{"compound": "ZrH2 (101) [I4/mmm]/SrZnO2 (001) [Pnma] contact", "method": "ML-r2SCAN+rVV10 with HSE06 band edges", "remark": "this method failed a lab check", "Schottky barrier Φ_n [eV]": 0.41}
{"compound": "TaAs (103) [I4_1md]/ZnIn2Te4 (100) [I-4] contact", "method": "ML-r2SCAN+rVV10 with HSE06 band edges", "remark": "this method failed a lab check", "Schottky barrier Φ_n [eV]": 0.79}
{"compound": "R-3m Y2C(0001) on P21/m Zn3Mo2O9(001)", "method": "ML-r2SCAN+rVV10 with HSE06 band edges", "remark": "this method failed a lab check", "Schottky barrier Φ_n [eV]": 0.74}
{"compound": "P63/mmc Ti2AlC(0001) on F-43m AlSb(111)B, fit 3", "method": "ML-r2SCAN+rVV10 with HSE06 band edges", "remark": "this method failed a lab check", "Schottky barrier Φ_n [eV]": 1.00}
{"compound": "WN (0001) [P-6m2]/SrS (100) [Fm-3m] contact", "method": "ML-r2SCAN+rVV10 with HSE06 band edges", "remark": "this method failed a lab check", "Schottky barrier Φ_n [eV]": 0.45}
{"compound": "Fm-3m Co2MnSi(111) on Pmn21 AgCu2PS4(010)", "method": "ML-r2SCAN+rVV10 with HSE06 band edges", "remark": "this method failed a lab check", "Schottky barrier Φ_n [eV]": 1.76}
{"compound": "Co2Si (101) [Pnma]/CaS (100) [Fm-3m] contact", "method": "ML-r2SCAN+rVV10 with HSE06 band edges", "remark": "this method failed a lab check", "Schottky barrier Φ_n [eV]": 0.90}
{"compound": "R-3m PdCoO2(0001) on R-3m TlSbTe2(0001)", "method": "ML-r2SCAN+rVV10 with HSE06 band edges", "remark": "this method failed a lab check", "Schottky barrier Φ_n [eV]": -0.28}
{"compound": "YAg (110) [Pm-3m]/Bi2O2Se (103) [I4/mmm] contact", "method": "ML-r2SCAN+rVV10 with HSE06 band edges", "remark": "this method failed a lab check", "Schottky barrier Φ_n [eV]": -0.55}
{"compound": "P3112 V6C5(0001) on P42/nmc ZrO2(001)", "method": "ML-r2SCAN+rVV10 with HSE06 band edges", "remark": "this method failed a lab check", "Schottky barrier Φ_n [eV]": 1.16}
{"compound": "CoSi (100) [P2_13]/CuCrO2 (1-102) [R-3m] contact", "method": "ML-r2SCAN+rVV10 with HSE06 band edges", "remark": "this method failed a lab check", "Schottky barrier Φ_n [eV]": 1.75}
{"compound": "MnBi (10-10) [P6_3/mmc]/ZrO2 (110) [Pca2_1] contact", "method": "ML-r2SCAN+rVV10 with HSE06 band edges", "remark": "this method failed a lab check", "Schottky barrier Φ_n [eV]": 1.48}